## amorphous Sc₀.₇Mg₀.₃O₀.₈₂N₀.₃₅/gallium nitride
ML-r2SCAN with hybrid band edges results
remark: a learned potential made the glass; this method failed a lab check
electron injection barrier: 1.0 eV

## amorphous TaO₂.₁₄N₀.₂₄/monolayer molybdenum disulfide
ML-r2SCAN with hybrid band edges results
remark: a learned potential made the glass; this method failed a lab check
electron injection barrier: 1.0 eV

## amorphous Sm0.8Nd0.2O1.5 on monolayer WSe2
ML-r2SCAN with hybrid band edges results
remark: a learned potential made the glass; this method failed a lab check; 4f levels left out
electron injection barrier: 2.6 eV

## amorphous La₀.₉Ca₀.₁O₁.₄₅/InAlAs₂
ML-r2SCAN with hybrid band edges results
remark: a learned potential made the glass; this method failed a lab check
electron injection barrier: 1.8 eV